Surrogate-model predictions

Formula & Method & Remark & Work of separation W$_{sep}$ [J m⁻²] \\
\hline
Pnnm CuSe$_{2}$(010) with a Cmc2$_{1}$ WP$_{2}$(021) overlayer & ML-predicted r2SCAN+rVV10 & - & 0.6 \\
P$\bar{4}$3m Cu$_{3}$TaS$_{4}$(110) with a Fm$\bar{3}$m Co$_{2}$FeAl(100) overlayer & ML-predicted r2SCAN+rVV10 & this method failed a lab check: work of separation & 2 \\
I4/mmm BaO$_{2}$(001) with a Pm$\bar{3}$m SmRh(110) overlayer & ML-predicted r2SCAN+rVV10 & this method failed a lab check: work of separation & 3.2 \\
Cmcm ZrSi$_{2}$(021) with an I4/mcm Hf$_{2}$Si(211) overlayer & ML-predicted r2SCAN+rVV10 & - & 3.2 \\
P2$_{1}$/m TiS$_{3}$(001) with a P6$_{3}$/mmc Tm(10$\bar{1}$1) overlayer & ML-predicted r2SCAN+rVV10 & this method failed a lab check: work of separation & 3.9 \\
Fm$\bar{3}$m CoSi$_{2}$(111) with a C2/m Pt$_{3}$Si(10$\bar{1}$) overlayer & ML-predicted r2SCAN+rVV10 & - & 3.1 \\
Fm$\bar{3}$m Th(111) with a Fm$\bar{3}$m TiN(100) overlayer & ML-predicted r2SCAN+rVV10 & - & 2.2 \\
Fm$\bar{3}$m Au(110) with a Fm$\bar{3}$m CoSi$_{2}$(111) overlayer & ML-predicted r2SCAN+rVV10 & - & 2.4 \\